formula & space group & method & elastic shear modulus [GPa] \\
\hline
BaFe$_2$O$_5$Sr & P4/mmm, tetragonal & ML-r2SCAN+U & 70 \\
Co$_{48}$CrIr$_7$Rh$_8$ & P4/mmm, tetragonal & ML-r²SCAN & 99 \\